Machine-learning estimates, not calculations

| compound | space group | case | method | result |
|---|---|---|---|---|
| β-Ga2O3 | C2/m | interstitial Co paired with substitutional Ti on the Ga site at nearest-neighbour distance | surrogate HSE06 | pair binding energy for a Fermi level at the host's own trapped hole's level -0.93 eV |
| ferroelectric orthorhombic HfO2 | - | nearest-neighbor pair of a Li interstitial and interstitial H | estimated HSE06 | energy gain upon H_i(+1) + Li_i(+1) → H_i–Li_i(+2) -0.07 eV |
| 4H-SiC | - | Mg on C's site next to interstitial Si | ML-predicted HSE06 | binding energy with pair and constituents neutral 4.66 eV |